Surrogate-model predictions

Q: What does ML-predicted r2SCAN+rVV10 give for BeSiN<sub>2</sub> (100) (Pna2<sub>1</sub>) on HfO<sub>2</sub> (101) (P4<sub>2</sub>/nmc)?
A: The work of separation per unit area is 2.18 J/m2.

Q: What does ML-predicted r2SCAN+rVV10 give for Co<sub>2</sub>B (110) (I4/mcm) on Ir<sub>4</sub>Si<sub>5</sub> (001) (P2<sub>1</sub>/m)?
A: The work of separation per unit area is 5.06 J/m2.

Q: What does ML-predicted r2SCAN+rVV10 give for P21/m Ir4Si5(001) on P6/mmm LaZn5(0001)?
A: The work of separation per unit area is 2.75 J/m2.

Q: What does ML-predicted r2SCAN+rVV10 give for TiAl (101) on top of AlN (10−10) (remark: this method failed its lab check)?
A: The interface separation energy is 2.96 J/m2.

Task: estimate the ML-predicted r2SCAN+rVV10 result for Pm-3m VTc(110) on P42/ncm AuBr(001) (remark: this method failed a lab check: work of separation).
Answer: work of separation per unit area 1.68 J/m2

Q: What does ML-predicted r2SCAN+rVV10 give for Fe<sub>3</sub>O<sub>4</sub> (100) (Fd-3m) on Ba<sub>2</sub>In<sub>2</sub>O<sub>5</sub> (100) (Ima2) (remark: this method failed a lab check: work of separation)?
A: The work of separation per unit area is 2.37 J/m2.

Task: estimate the ML-predicted r2SCAN+rVV10 result for Fd-3m Bi2Ir2O7(111) on P63/mmc Os(0001).
Answer: work of separation per unit area 3.21 J/m2

Task: estimate the ML-predicted r2SCAN+rVV10 result for AlAs (100) (F-43m) on InGaN<sub>2</sub> (010) (Pmc2<sub>1</sub>) [wurtzite (10-10)].
Answer: work of separation per unit area 2.34 J/m2

Q: What does ML-predicted r2SCAN+rVV10 give for Mo<sub>2</sub>B (101) (I4/mcm) on Ti<sub>3</sub>B<sub>4</sub> (001) (Immm)?
A: The work of separation per unit area is 4 J/m2.

Q: What does ML-predicted r2SCAN+rVV10 give for Co (111) (Fm-3m) on FeNi (100) (P4/mmm)?
A: The work of separation per unit area is 4.63 J/m2.

Q: What does ML-predicted r2SCAN+rVV10 give for I4/m Hf5Te4(110) on Pm-3m MgAg(100)?
A: The work of separation per unit area is 1.17 J/m2.

Task: estimate the ML-predicted r2SCAN+rVV10 result for I4/mmm Rb2CaH4(001) on Fm-3m Rb2O(100).
Answer: work of separation per unit area 0.26 J/m2

Q: What does ML-predicted r2SCAN+rVV10 give for Sr<sub>4</sub>P<sub>2</sub>O (101) (I4/mmm) on AlPO<sub>4</sub> (0001) (P3<sub>1</sub>21)?
A: The work of separation per unit area is 2.16 J/m2.

Q: What does ML-predicted r2SCAN+rVV10 give for Pnma Ru2Si(001) on Cmcm ScGe(111)?
A: The work of separation per unit area is 3.25 J/m2.

Task: estimate the ML-predicted r2SCAN+rVV10 result for P6222 TaGe2(10-11) on P-43m Cu3TaS4(100) (remark: this method failed a lab check: work of separation).
Answer: work of separation per unit area 0.85 J/m2

Q: What does ML-predicted r2SCAN+rVV10 give for Li (110) (Im-3m) on V<sub>2</sub>AlC (10-10) (P6<sub>3</sub>/mmc)?
A: The work of separation per unit area is 1.72 J/m2.

Task: estimate the ML-predicted r2SCAN+rVV10 result for P-4m2 CdZnTe2(112) [zincblende (110)] on P42/mnm TiO2(110).
Answer: work of separation per unit area 0.6 J/m2

Q: What does ML-predicted r2SCAN+rVV10 give for ZrH<sub>2</sub> (101) (I4/mmm) on TiGe<sub>2</sub> (010) (Fddd)?
A: The work of separation per unit area is 1.92 J/m2.

Q: What does ML-predicted r2SCAN+rVV10 give for IrGe<sub>4</sub> (0001) (P3<sub>1</sub>21) on NaI (100) (Fm-3m) (remark: this method failed a lab check: work of separation)?
A: The work of separation per unit area is 0.31 J/m2.

Task: estimate the ML-predicted r2SCAN+rVV10 result for Tm<sub>2</sub>O<sub>2</sub>S (01-11) (P-3m1) on Rb<sub>2</sub>HgO<sub>2</sub> (001) (I4/mmm).
Answer: work of separation per unit area 0.27 J/m2

Task: estimate the ML-predicted r2SCAN+rVV10 result for Nb (100) (Im-3m) on SrAgP (10-12) (P6<sub>3</sub>/mmc) (remark: this method failed a lab check: work of separation).
Answer: work of separation per unit area 2.29 J/m2

Task: estimate the ML-predicted r2SCAN+rVV10 result for Ba<sub>3</sub>P<sub>2</sub>O<sub>8</sub> (0001) (R-3m) on In<sub>6</sub>WO<sub>12</sub> (0001) (R-3).
Answer: work of separation per unit area 0.47 J/m2

Task: estimate the ML-predicted r2SCAN+rVV10 result for Sr<sub>2</sub>Nb<sub>2</sub>O<sub>7</sub> (010) (Cmc2<sub>1</sub>) on CaSe (100) (Fm-3m).
Answer: work of separation per unit area 0.51 J/m2

Q: What does ML-predicted r2SCAN+rVV10 give for C2/m Nb6C5(110) on I4/m Ti5Se4(110)?
A: The work of separation per unit area is 2.01 J/m2.

Task: estimate the ML-predicted r2SCAN+rVV10 result for Cd (0001) (P6<sub>3</sub>/mmc) on Ru<sub>7</sub>B<sub>3</sub> (0001) (P6<sub>3</sub>mc).
Answer: work of separation per unit area 2.93 J/m2

Q: What does ML-predicted r2SCAN+rVV10 give for CoGe (001) (C2/m) on W<sub>2</sub>C (111) (Pbcn)?
A: The work of separation per unit area is 4.66 J/m2.

Q: What does ML-predicted r2SCAN+rVV10 give for Tc (0001) (P6<sub>3</sub>/mmc) on Mo<sub>3</sub>Ge (100) (Pm-3n)?
A: The work of separation per unit area is 4.45 J/m2.

Task: estimate the ML-predicted r2SCAN+rVV10 result for I4/mmm MoSi2(101) on P63/mmc Tc(10-10).
Answer: work of separation per unit area 4.75 J/m2

Task: estimate the ML-predicted r2SCAN+rVV10 result for Ni<sub>2</sub>In<sub>3</sub> (01-11) (P-3m1) on PtSb (10-10) (P6<sub>3</sub>/mmc).
Answer: work of separation per unit area 1.61 J/m2

Task: estimate the ML-predicted r2SCAN+rVV10 result for Pb (111) on top of MgO (001) (remark: this method failed a lab check: a work of adhesion's change between two substrates).
Answer: interface separation energy 0.43 J/m2

Q: What does ML-predicted r2SCAN+rVV10 give for Ru (10-11) (P6<sub>3</sub>/mmc) on RuGe (100) (P2<sub>1</sub>3) (remark: this method failed a lab check: work of separation)?
A: The work of separation per unit area is 4.35 J/m2.

Q: What does ML-predicted r2SCAN+rVV10 give for Ti<sub>5</sub>Si<sub>3</sub> (10-10) (P6<sub>3</sub>/mcm) on NaBr (110) (Fm-3m) (remark: this method failed a lab check: work of separation)?
A: The work of separation per unit area is 0.86 J/m2.